# ML estimates for known or invented materials

According to ML-r²SCAN, Ni76Sc24 metallic glass (at.%) (remark: a learned potential made the glass; the modulus is about 15% above a fully relaxed glass's) has a modulus of elasticity of 105 GPa. According to ML-r²SCAN, Ta2Fe3CuS10 (P21/c) has a hole effective mass mp* of 3.00 mₑ. According to ML-r2SCAN+rVV10, Ti4MoO9S (R3m) has a K0 of 120 GPa. At the ML-r²SCAN level, Ni2BaB2C (I4/mmm) shows a resistivity ρ at 300 K of 20.7 μΩ cm. At the ML-r2SCAN+rVV10 level, LaHCl2 (P63/mmc) shows a hole effective mass mp* of 3.23 mₑ. According to ML-r²SCAN, CaMgCuH6 (P2/c) has an estimated VBM–CBM gap of 1.02 eV. According to ML-r2SCAN+rVV10 with HSE06 band edges, a Mo5Si3(110) contact to In2Si2O7(110) (remark: this method failed a lab check) has an Ec − EF at the interface of 0.59 eV. According to ML-HSE06, a-(Al2O3)0.361(SiO2)0.435(TiO2)0.204 (remark: a learned potential made the glass) has an estimated band gap Eg including band-tail states of 4.47 eV. According to ML-r²SCAN, the (11-1) face of VLaO4 (C2/c) (from the bulk band edges) has an IP of 5.86 eV. At the ML-r²SCAN level, SmNaTe2 (R-3m) shows a r2SCAN high-frequency relative permittivity of 6.71. At the ML-r2SCAN+rVV10 level, P4/mbm Nb3B2(110) on Pmc21 ScAlN2(100) [wurtzite (11-20)] (remark: this method failed a lab check) shows a work of separation (WoS) of 2.84 J/m2. At the ML-r²SCAN level, In2AgBa (Cmcm) shows a Drude plasma energy ħΩ_p of 3.75 eV. According to ML-r2SCAN on a learned potential's paths, V_W migration in Zn4WHf (F-43m) (path: the easiest) has a migration barrier of 3.02 eV. According to an ML model of a dielectric-dependent hybrid+SOC, the interface of β-(Al0.375Ga0.625)2O3 with β-Al1.25In0.5Ga0.25O3 on β-In0.25Ga1.75O3(010) (remark: this method failed a lab check) has a band offset CBM(β-Al1.25In0.5Ga0.25O3) − CBM(β-Al0.75Ga1.25O3) of -0.27 eV. According to ML-r2SCAN+U, SrCo7F16 (P1) has a CBM effective mass of 30 mₑ. According to ML-r2SCAN+rVV10 with HSE06 band edges, a Ta2B(101) contact to ferroelectric orthorhombic ZrO2(100) (remark: this method failed a lab check) has an Ec − EF at the interface of 1.33 eV. According to ML-r2SCAN+rVV10, Ca(111) on Ta-ended Ta2B(001) (CuAl2 structure) (remark: this method failed a lab check) has an interfacial cleavage energy of 2.15 J/m2. At the ML-r²SCAN level, platinum in gold at 400 K shows a Gibbs energy of GB segregation of -0.06 eV. According to ML-r2SCAN+rVV10, Ga2MnTe3Se (P1) has an estimated VBM–CBM gap of 1.49 eV. According to ML-r2SCAN+rVV10, a-Al19Se77S4 (at.%) (remark: a learned potential made the glass) has a formation energy per atom of -0.31 eV per atom. According to ML-r²SCAN, a Ti3Rh5/GaN(000-1) Schottky junction has an areal energy density of the interface of 1.68 J/m2. According to ML-PBEsol, the (001) face of Sn2Ga5In2 (C2/m) has a WF of 4.19 eV. According to ML-r²SCAN, Ti2Zr2SiCO12 (P-1) (remark: without LO-TO splitting) has a highest phonon wavenumber at q = 0 (without LO–TO splitting) of 1393 cm⁻¹. According to ML-r2SCAN+rVV10 with HSE06 band edges, RbAlF4(001) grown on SrBi2O4(100) has a band offset VBM(RbAlF4) − VBM(SrBi2O4) of -2.87 eV. According to ML-r²SCAN, NbInZr4C2 (P-6m2) has a Drude plasma energy ħΩ_p of 3.36 eV. According to ML-r²SCAN, YScO2S (P4mm) has a clamped-ion dielectric permittivity ε(∞) of 4.51. According to ML-r²SCAN, the (11-20) surface of Ti3Cu5ZnIn (R3m) has a WF of 4.42 eV. According to an ML model of a learned potential, a-Si0.62Sr0.24Y0.14O1.23N0.31 has a ρ of 3.46 g cm⁻³. According to ML-HSE06, the Os_O defect in ZrBa2O4 (I4/mmm) (remark: further charges may be stable) has a (0/1+) CTL above the VBM of 2.61 eV. At the ML-HSE06+SOC level, the interface of Al0.875Ga0.125P0.6875Sb0.3125 with AlGaAs (Al fraction 0.25) on AlP(001) (remark: this method failed a lab check) shows a band offset CBM(Al0.25Ga0.75As) − CBM(Al0.875Ga0.125P0.6875Sb0.3125) of 0.52 eV. According to ML-r2SCAN with HSE06 band edges, a Zr3In/AlAs(110) Schottky junction (remark: this method failed a lab check) has an Ec − EF at the interface of 0.59 eV. According to ML-r²SCAN, CoK5PoO2 (P4/mmm) (remark: without LO-TO splitting) has a highest phonon wavenumber at q = 0 (without LO–TO splitting) of 663 cm⁻¹.